ML-HSE06 with spin–orbit coupling gives the In0.25Ga0.75As0.3125P0.6875/In0.1875Ga0.8125As0.25P0.75 heterojunction on a (001) GaAs substrate (remark: this method failed a lab check) a conduction band offset E_c(second layer) − E_c(first layer) of 0.07 eV.
ML-HSE06 with spin–orbit coupling gives the CdSTe (Te content 93.75%)/CdMgTe (Cd content 87.5%) heterojunction on a (110) InSb substrate (remark: this method failed a lab check) a conduction band offset E_c(second layer) − E_c(first layer) of 0.24 eV.
ML-HSE06 with spin–orbit coupling gives Al0.375Ga0.625Sb/AlAs0.5Sb0.5 on InAs(001) (remark: this method failed a lab check) a conduction band offset E_c(second layer) − E_c(first layer) of -0.23 eV.
ML-HSE06 with spin–orbit coupling predicts that the In0.0625Ga0.9375As0.9375P0.0625/Al0.6875Ga0.3125As0.125P0.875 heterojunction on a (001) GaAs substrate (remark: this method failed a lab check) has a conduction band offset E_c(second layer) − E_c(first layer) of -0.08 eV.
ML-HSE06 with spin–orbit coupling predicts that InP0.8125Sb0.1875/MgSe on InP(001) (remark: this method failed a lab check) has a conduction band offset E_c(second layer) − E_c(first layer) of 0.84 eV.
ML-HSE06 with spin–orbit coupling gives the In0.75Al0.0625Ga0.1875As/indium arsenide heterojunction on a (001) In0.875Al0.125As substrate (remark: this method failed a lab check) a conduction band offset E_c(second layer) − E_c(first layer) of -0.10 eV.
ML-HSE06 with spin–orbit coupling predicts that the GaAsP (P content 12.5%)/ZnSSe (Se content 87.5%) heterojunction on a (110) GaAs substrate (remark: this method failed a lab check) has a conduction band offset E_c(second layer) − E_c(first layer) of 0.00 eV.
ML-HSE06 with spin–orbit coupling predicts that the InGaAs (In content 56.25%)/InAlAs (In content 43.75%) heterojunction on a (001) GaSb substrate (remark: this method failed a lab check) has a conduction band offset E_c(second layer) − E_c(first layer) of 0.63 eV.
ML-HSE06 with spin–orbit coupling predicts that GaAs/In0.625Ga0.375As on AlAs(001) (remark: this method failed a lab check) has a conduction band offset E_c(second layer) − E_c(first layer) of -0.47 eV.
ML-HSE06 with spin–orbit coupling gives the In0.0625Ga0.9375As0.5P0.5/Al0.3125Ga0.6875As0.8125P0.1875 heterojunction on a (001) GaP substrate (remark: this method failed a lab check) a conduction band offset E_c(second layer) − E_c(first layer) of -0.14 eV.
ML-HSE06 with spin–orbit coupling gives the SiGe (Ge content 9.375%)/ZnSTe (Te content 43.75%) heterojunction on a (001) Si substrate (remark: this method failed a lab check) a conduction band offset E_c(second layer) − E_c(first layer) of 0.46 eV.
ML-HSE06 with spin–orbit coupling gives the InGaAs (In content 93.75%)/In0.5625Al0.4375As0.75Sb0.25 heterojunction on a (001) InP0.75Sb0.25 substrate (remark: this method failed a lab check) a conduction band offset E_c(second layer) − E_c(first layer) of 0.63 eV.
ML-HSE06 with spin–orbit coupling gives the AlGaAs (Al content 6.25%)/In0.375Al0.25Ga0.375As0.25Sb0.75 heterojunction on a (001) InP substrate (remark: this method failed a lab check) a conduction band offset E_c(second layer) − E_c(first layer) of 0.47 eV.
ML-HSE06 with spin–orbit coupling gives the InGaP (In content 62.5%)/Zn0.9375Mg0.0625S0.3125Se0.6875 heterojunction on a (001) In0.375Al0.625As substrate (remark: this method failed a lab check) a conduction band offset E_c(second layer) − E_c(first layer) of 0.20 eV.
ML-HSE06 with spin–orbit coupling predicts that Al0.5Ga0.5As/GaP0.125Sb0.875 on GaAs(001) (remark: this method failed a lab check) has a conduction band offset E_c(second layer) − E_c(first layer) of -0.16 eV.
ML-HSE06 with spin–orbit coupling predicts that the InAsP (P content 81.25%)/InAlAs (In content 87.5%) heterojunction on a (001) InP0.9375Sb0.0625 substrate (remark: this method failed a lab check) has a conduction band offset E_c(second layer) − E_c(first layer) of -0.21 eV.
ML-HSE06 with spin–orbit coupling predicts that the magnesium selenide/Hg0.0625Cd0.8125Mg0.125S0.8125Se0.1875 heterojunction on a (001) InP substrate (remark: this method failed a lab check) has a conduction band offset E_c(second layer) − E_c(first layer) of -1.20 eV.
ML-HSE06 with spin–orbit coupling gives the InGaAs (In content 37.5%)/In0.0625Al0.5625Ga0.375As0.4375Sb0.5625 heterojunction on a (001) InP substrate (remark: this method failed a lab check) a conduction band offset E_c(second layer) − E_c(first layer) of 1.01 eV.
ML-HSE06 with spin–orbit coupling gives the indium arsenide/In0.625Ga0.375As0.5625P0.4375 heterojunction on a (001) InP substrate (remark: this method failed a lab check) a conduction band offset E_c(second layer) − E_c(first layer) of 0.32 eV.
ML-HSE06 with spin–orbit coupling gives the SiSn (Sn content 6.25%)/In0.125Al0.25Ga0.625As heterojunction on a (001) Si0.03Ge0.97 substrate (remark: this method failed a lab check) a conduction band offset E_c(second layer) − E_c(first layer) of 0.61 eV.
ML-HSE06 with spin–orbit coupling predicts that the CdMgTe (Cd content 18.75%)/magnesium telluride heterojunction on a (001) CdTe substrate (remark: this method failed a lab check) has a conduction band offset E_c(second layer) − E_c(first layer) of 0.25 eV.
ML-HSE06 with spin–orbit coupling gives the InAlP (In content 18.75%)/In0.0625Ga0.9375As0.8125P0.1875 heterojunction on a (001) InP substrate (remark: this method failed a lab check) a conduction band offset E_c(second layer) − E_c(first layer) of -0.14 eV.
ML-HSE06 with spin–orbit coupling predicts that In0.1875Ga0.8125As0.8125Sb0.1875/InP on InP(001) (remark: this method failed a lab check) has a conduction band offset E_c(second layer) − E_c(first layer) of 0.17 eV.
ML-HSE06 with spin–orbit coupling predicts that the SiGe (Ge content 25%)/silicon heterojunction on a (110) Ge substrate (remark: this method failed a lab check) has a conduction band offset E_c(second layer) − E_c(first layer) of -0.14 eV.
ML-HSE06 with spin–orbit coupling predicts that the In0.9375Ga0.0625As0.75P0.25/CdMgSe (Cd content 18.75%) heterojunction on a (001) GaAs substrate (remark: this method failed a lab check) has a conduction band offset E_c(second layer) − E_c(first layer) of 0.75 eV.
ML-HSE06 with spin–orbit coupling gives the AlGaP (Al content 68.75%)/Al0.75Ga0.25As0.9375Sb0.0625 heterojunction on a (001) AlAs0.9375Sb0.0625 substrate (remark: this method failed a lab check) a conduction band offset E_c(second layer) − E_c(first layer) of 0.46 eV.
ML-HSE06 with spin–orbit coupling gives the In0.4375Ga0.5625As0.5625P0.4375/AlAsP (P content 68.75%) heterojunction on a (001) GaAs substrate (remark: this method failed a lab check) a conduction band offset E_c(second layer) − E_c(first layer) of -0.09 eV.
ML-HSE06 with spin–orbit coupling gives the In0.4375Ga0.5625As0.9375Sb0.0625/Hg0.125Zn0.125Cd0.3125Mg0.4375Se heterojunction on a (110) CdSe0.8125Te0.1875 substrate (remark: this method failed a lab check) a conduction band offset E_c(second layer) − E_c(first layer) of 0.62 eV.
ML-HSE06 with spin–orbit coupling predicts that the MgZnO (Mg content 12.5%)/InAlN (In content 25%) heterojunction on a (0001) ZnO substrate (remark: this method failed a lab check) has a conduction band offset E_c(second layer) − E_c(first layer) of 0.31 eV.
ML-HSE06 with spin–orbit coupling predicts that the InAlP (In content 50%)/In0.5Al0.4375Ga0.0625P heterojunction on a (001) In0.5Al0.5As substrate (remark: this method failed a lab check) has a conduction band offset E_c(second layer) − E_c(first layer) of 0.03 eV.
ML-HSE06 with spin–orbit coupling predicts that the CdSTe (Te content 75%)/cadmium telluride heterojunction on a (001) CdTe substrate (remark: this method failed a lab check) has a conduction band offset E_c(second layer) − E_c(first layer) of 0.27 eV.
ML-HSE06 with spin–orbit coupling predicts that the Zn0.8125Mg0.1875Se0.1875Te0.8125/aluminum antimonide heterojunction on a (001) InP0.875Sb0.125 substrate (remark: this method failed a lab check) has a conduction band offset E_c(second layer) − E_c(first layer) of -0.06 eV.